Estimates from a network trained on simulations for materials that may not exist (not calculations):

We ran ML-HSE06 on OsSi2P4 (space group Pc) and found that its predicted bandgap energy is 1.52 eV. We ran ML-HSE06 on Y$_2$EuInO$_6$ (space group P2$_1$/c) and found that its predicted bandgap energy is 3.64 eV. We ran ML-HSE06 on Sr$_3$CaH$_4$Br$_4$ (space group P4mm) and found that its predicted bandgap energy is 4.74 eV. We ran ML-HSE06 on Cs$_6$MnZn$_4$GaF$_{18}$ (space group Cc) and found that its predicted bandgap energy is 2.44 eV. When Sr$_2$Ti$_6$O$_{11}$N$_2$ (space group P1) is calculated with ML-HSE06, the predicted bandgap energy is 3.41 eV. When MgGaON (space group Pca2$_1$) is calculated with ML-HSE06, the predicted bandgap energy is 3.52 eV. When Rb2NiNb2O7 (space group C2/m) is calculated with ML-HSE06, the predicted bandgap energy is 3.84 eV. We ran ML-HSE06 on Pu2O2(TeO3) (space group Cmce) and found that its predicted bandgap energy is 2.25 eV. We ran ML-HSE06 on KTi3C2O2 (space group C222) and found that its predicted bandgap energy is 0.00 eV. We ran ML-HSE06 on CdS$_2$O$_3$·2H$_2$O (space group P2$_1$/c) and found that its predicted bandgap energy is 4.77 eV. When ScInGa$_2$S$_4$ (space group Imm2) is calculated with ML-HSE06, the predicted bandgap energy is 1.24 eV. When Ba$_2$FeAsSe (space group P2/m) is calculated with ML-HSE06, the predicted bandgap energy is 0.70 eV. When CdMoSe$_2$ (space group P-6m2) is calculated with ML-HSE06, the predicted bandgap energy is 0.07 eV. We ran ML-HSE06 on CsCr$_3$Ta$_2$W$_2$O$_{16}$ (space group C2/c) and found that its predicted bandgap energy is 3.28 eV. When NaAgBr2 (space group Fd-3m) is calculated with ML-HSE06, the predicted bandgap energy is 3.41 eV. When PaS$_2$(S$_2$)·4H$_2$O (space group C2/c) is calculated with ML-HSE06, the predicted bandgap energy is 2.99 eV. We ran ML-DD-r²SCANH with spin-orbit coupling on Cs$_3$KLi$_2$(PO$_4$)$_2$ (space group P2$_1$/m) and found that its predicted bandgap energy is 8.73 eV. We ran ML-HSE06 on TiKN$_4$ (space group I4$_1$/amd) and found that its predicted bandgap energy is 0.00 eV. We ran ML-HSE06 on WSb$_2$O$_6$ (space group Pmn2$_1$) and found that its predicted bandgap energy is 2.87 eV. When BaCaF5 (space group Pmmm) is calculated with ML-HSE06, the predicted bandgap energy is 0.88 eV. We ran ML-HSE06 on RbPt2IrSe6 (space group C2/m) and found that its predicted bandgap energy is 1.52 eV. We ran ML-HSE06 on Cu$_2$ZnSnO$_4$ (space group C2/c) and found that its predicted bandgap energy is 1.71 eV. When MgSnSe2 (space group I41/amd) is calculated with ML-HSE06, the predicted bandgap energy is 0.13 eV. We ran ML-HSE06 on C15H10Nb4O2 (space group P-1) and found that its predicted bandgap energy is 1.69 eV.